Machine-learning estimates, not calculations

* cubic Nb(100) on cubic CoSi2(111): ML-predicted r2SCAN+rVV10 work of separation 4.41 J/m2
* tetragonal Zr3Si(100) on orthorhombic ZrGe2(010): ML-predicted r2SCAN+rVV10 work of separation 3.46 J/m2
* Ir(111) on SrO-ended SrTiO3(001) (cubic perovskite structure): ML-predicted r2SCAN+rVV10 (remark: this method failed a lab check: a work of adhesion's change between two substrates) work of separation 0.96 J/m2
* P4/nmm BaHCl(001) on P4/mmm K2PtCl4(001): ML-predicted r2SCAN+rVV10 work of separation 0.12 J/m2
* Fm-3m TaN(100) on P-4m2 CdZnTe2(001) [zincblende (100)]: ML-predicted r2SCAN+rVV10 (remark: this method failed a lab check: work of separation) work of separation 1.14 J/m2
* interface between Pt(111) and NbSi2(11−21): ML-predicted r2SCAN+rVV10 (remark: this method has passed no lab check, and failed one on pairs that react) work of separation 4.74 J/m2
* interface between Sn(100) and W2C(101): ML-predicted r2SCAN+rVV10 (remark: this method has passed no lab check, and failed one on pairs that react) work of separation 2.47 J/m2
* cubic Th3P4(110) on monoclinic As2Te3(201): ML-predicted r2SCAN+rVV10 work of separation 1.02 J/m2